Estimates for ideal, clean interfaces

Calculations on cubic TbHg(100) on top of cubic SrF2(111) with ML-estimated r²SCAN+rVV10 (remark: this method failed a lab check: work of separation) yield a W_sep of 0.67 J/m^2. With ML-estimated r²SCAN+rVV10, we obtain for hexagonal V2AlC(0001) on top of hexagonal Ta5N6(0001) a W_sep of 2.76 J/m^2. Calculations on orthorhombic CoB(001) on top of hexagonal Zn(0001) with ML-estimated r²SCAN+rVV10 yield a W_sep of 2.82 J/m^2. With ML-estimated r²SCAN+rVV10, we obtain for hexagonal ZrB2(10-11) on top of hexagonal NbSe2(0001) a W_sep of 1.62 J/m^2. With ML-estimated r²SCAN+rVV10, we obtain for Pm-3m FeCo(110) on Im-3m Fe(111) a W_sep of 4.38 J/m^2. With ML-estimated r²SCAN+rVV10, we obtain for tetragonal ZnP2(001) on top of orthorhombic SrCaSn(100) a W_sep of 1.14 J/m^2. Calculations on hexagonal Ti2AlC(0001) on top of cubic NdPt2(110) with ML-estimated r²SCAN+rVV10 yield a W_sep of 4.12 J/m^2. With ML-estimated r²SCAN+rVV10, we obtain for cubic Al(111) on top of tetragonal VNi3(001) a W_sep of 4.5 J/m^2. With ML-estimated r²SCAN+rVV10, we obtain for P6/mmm LaGa2(0001) on P6/mmm BaAg5(0001) a W_sep of 1.82 J/m^2. With ML-estimated r²SCAN+rVV10, we obtain for Cmcm ScSi(010) on I-42d MgGeP2(110) (remark: this method failed a lab check: work of separation) a W_sep of 1.74 J/m^2. With ML-estimated r²SCAN+rVV10, we obtain for cubic Nb3Pt(100) on top of cubic PrH2(110) a W_sep of 2.42 J/m^2. With ML-estimated r²SCAN+rVV10, we obtain for P-421c Pd4Se(100) on Pnma CaSnO3(001) (remark: this method failed a lab check: work of separation) a W_sep of 1.53 J/m^2. Calculations on rhombohedral CdCN2(01-12) on top of rhombohedral NaHoS2(10-14) with ML-estimated r²SCAN+rVV10 yield a W_sep of 0.52 J/m^2. Calculations on R-3m Bi2Te3(0001) on Pnma YAlO3(001) with ML-estimated r²SCAN+rVV10 yield a W_sep of 0.32 J/m^2. Calculations on cubic MgAu(110) on top of rhombohedral Bi(0001) with ML-estimated r²SCAN+rVV10 yield a W_sep of 0.78 J/m^2. With ML-estimated r²SCAN+rVV10, we obtain for Bi(0001)/antifluorite-structured Na2O(110) (remark: this method failed a lab check: a work of adhesion's change between two substrates) a W_sep of 0.5 J/m^2. With ML-estimated r²SCAN+rVV10, we obtain for cubic Fe(110) on top of hexagonal Sr(10-11) a W_sep of 2.25 J/m^2. With ML-estimated r²SCAN+rVV10, we obtain for Fm-3m Yb(111) on Pm-3n V3Sb(110) a W_sep of 2.49 J/m^2. With ML-estimated r²SCAN+rVV10, we obtain for Pmmn Ag3Sn(001) on Fm-3m BaF2(111) (remark: this method failed a lab check: work of separation) a W_sep of 0.36 J/m^2. With ML-estimated r²SCAN+rVV10, we obtain for Fm-3m Ir(111) on P63mc BeO(11-20) (remark: this method failed a lab check: work of separation) a W_sep of 0.86 J/m^2. Calculations on Al(111)/C49-structured ZrSi2(001) with ML-estimated r²SCAN+rVV10 (remark: this method has passed no lab check, and failed one on pairs that react) yield a W_sep of 2.15 J/m^2. Calculations on P63/mmc Ti(0001) on Pnna GeAsSe(001) with ML-estimated r²SCAN+rVV10 (remark: this method failed a lab check: work of separation) yield a W_sep of 2.47 J/m^2. With ML-estimated r²SCAN+rVV10, we obtain for cubic PtIn2(110) on top of cubic ZrW2(110) a W_sep of 3.41 J/m^2. With ML-estimated r²SCAN+rVV10, we obtain for P42/ncm AuI(001) on 6H SiC(10-10) a W_sep of 0.84 J/m^2.